Machine-learning estimates for known or invented materials.

ML-r²SCAN gives LiInN in No. 187 an effective mass (holes) of 0.55 mₑ.